Y$_2$Au$_2$Sn (210) surface [P4$_2$/mnm] by ML-RPBE → adsorption energy of H by RPBE -0.31 eV
ordered Ta$_{0.5}$Nb$_{0.5}$Ni$_2$ (001) surface [Amm2] by ML-BEEF-vdW, on RPBE's structures → adsorption energy of H by BEEF-vdW -0.63 eV
Ba$_3$Cu$_2$O$_8$ (0001) surface [R-3m] by an ML model of the study of adsorption in HSE06+D4 (starting from r2SCAN's structures) → adsorption energy of OH by HSE06+D4 1.64 eV
Sr$_2$Rh$_5$Zn$_5$ (0001) surface [R-3m] by an ML model of the study of adsorption in HSE06+D4 (starting from r2SCAN's structures) → adsorption energy of O by HSE06+D4 -0.46 eV
Ba$_2$Cu$_3$ (010) surface [Cmcm] by ML-RPBE → adsorption energy of C by RPBE 3.29 eV
ZrFeCu$_3$SiTe$_6$ (01-18) surface [R-3m] by ML-RPBE → adsorption energy of CO by RPBE -0.76 eV
Sc3Ti4MoTe8 [Imm2], (100) surface by an ML model of the study of adsorption in HSE06 (starting from r2SCAN's structures) → adsorption energy of OH by HSE06 -1.93 eV
Ni4Ge [R-3m], (0001) surface by an ML model of the study of adsorption in HSE06 (starting from r2SCAN's structures) → adsorption energy of H by HSE06 -0.77 eV
HfMn$_4$V$_4$B$_8$ (01-11) surface [P3m1] by ML-RPBE → adsorption energy of H by RPBE -0.81 eV
Nb$_2$Co$_2$InSb (110) surface [P-4m2] by an ML model of the study of adsorption in HSE06+D4 (starting from r2SCAN's structures) → adsorption energy of H by HSE06+D4 -1.25 eV
Pb$_4$Pt$_3$O$_{14}$ (100) surface [Cmmm] by ML-RPBE → adsorption energy of CO by RPBE -0.90 eV
vanadium(IV) telluride (001) surface [Pnma] by an ML model of the study of adsorption in HSE06 (starting from r2SCAN's structures) → adsorption energy of F by HSE06 0.64 eV
Hf7Ni6 [R-3m], (0001) surface by ML-RPBE → adsorption energy of N by RPBE -2.44 eV
Ra$_4$Y$_2$O (011) surface [P2$_1$/m] by an ML model of the study of adsorption in HSE06+D4 (starting from r2SCAN's structures) → adsorption energy of CO by HSE06+D4 -1.85 eV
Pd2AuAl [P4/mmm], (103) surface by ML-RPBE → adsorption energy of S by RPBE -0.99 eV
Ti$_2$TaGe$_6$ (010) surface [C222] by ML-RPBE → adsorption energy of CO by RPBE -1.24 eV